{"compound": "Cu(001)–rutile-structured SiO2(100) interface", "method": "ML-r2SCAN+rVV10 with HSE06 band edges", "electron barrier [eV]": 2.3}
{"compound": "AgMg(110)–diamond-structured C(001) interface", "method": "ML-r2SCAN+rVV10 with HSE06 band edges", "electron barrier [eV]": 4.4}